Machine-learning estimates, not calculations

compound; system; theory; remark; result
α-quartz SiO2; Ga on Si's site next to Te on O's site; ML-predicted HSE06; -; equilibrium binding energy at mid-gap 0.63 eV
rhombohedral LaAlO3; Mn-on-Al substitution in the first coordination shell of an extra H atom between lattice sites; surrogate HSE06; shallow levels aren't counted; (0/-1) level measured from the valence band maximum 4.21 eV